At the ML-r²SCAN+U and HSE06 level, orthorhombic La<sub>2</sub>CrSnO<sub>7</sub> [Imma, orthorhombic] shows a maximum polar-mode LO frequency ω<sub>LO</sub> of 703 cm⁻¹.